However they are worded, all statements below give machine-learned estimates of the named method's results, not calculations or measurements. Some random noise has been added.

Evaluating the trapping energy (energy released when the neutral cluster binds one more neutral interstitial) for the vacancy-centred Zn3V cluster in elemental silicon-I with an interstitial N atom attached with ML-DFT-HSE06 gives 3.3 eV.
According to ML-DFT-r2SCAN, the relaxed film-substrate work of separation for K (110) on LaAlO₃ (112̄0) with Cl at 8.2 atoms per nm² between them (remark: not checked against measurements) equals about 0.5 J m-2.
Checked the ML-DFT-HSE06 interstitial binding energy (relative to the existing neutral cluster and a distant neutral interstitial, positive if bound) for the dopant-decorated vacancy Sn2V in diamond-cubic Ge (#227) after capturing one Co atom in an interstitial position and got 2.6 eV.
If you need the work of separation after relaxation for MoB₂ (101̄4) covered first with Ti at a coverage of 1.10 ML and then with In (101) (remark: this method has passed no lab check, and failed one on pairs that react), ML-r2SCAN+rVV10 gives about 3.18 J m-2.
As for the Fe interstitial sitting between the La film and the SiGe (001) surface (remark: an idealized interface), the interface segregation energy with ML-DFT-r2SCAN comes out at -2.6 eV.
For the dopant segregation energy (best interface site relative to the semiconductor interior, negative if the interface is preferred) for interstitial Nb at the plane of contact between Ba₀.₈La₀.₂O₁.₁ and Si (001) (remark: an idealized interface; a learned potential made the glass), the ML-DFT-r2SCAN value is 0.13 eV.
Within the ML-r2SCAN+rVV10 approximation, the work of separation for a film of Pt₃Sn (111) on CaF₂ (111) with F at 6.7 atoms per nm² at the interface (remark: this method failed a lab check: a work of adhesion's change between two substrates) takes the value 0.8 J m-2.
Next is LaOBr (001) covered first with an amount of Al equivalent to 0.12 ML and then with Cd (0001) (remark: not checked against measurements), where ML-DFT-r2SCAN puts the relaxed separation work (lower of the values for leaving the impurity on the film or on the substrate) at 0.14 J m-2.
Modelling B on a host lattice site where CoSi meets Ge (001) (remark: an idealized interface) with ML-DFT-r2SCAN, one finds that the best-site segregation energy is -0.8 eV.
Density functional theory with ML-DFT-HSE06 puts the binding energy (positive = bound) for neutral defects for interstitial Cr next to interstitial Nb in rhombohedral LaAlO3 (R-3c) at 2.2 eV.
The value we adopt for the ML-DFT-r2SCAN segregation energy per atom (most stable interface position minus a position inside the semiconductor) of substitutional Sb at the Nb₂Se/Si (001) interface (remark: an idealized interface) is -1.2 eV.
In the ML-DFT-r2SCAN description of Au (111) on Y₂SiO₅ (1̄11) with 2.6 atoms/nm² of Cr between them (remark: not checked against measurements), the work of adhesion (energy per area to part the interface into relaxed surfaces, leaving the impurity where the energy is lower) is 0.9 J m-2.
